Mg5Te4S (space group R3m) by ML-r2SCAN+rVV10 and r2SCAN → α_e 0.67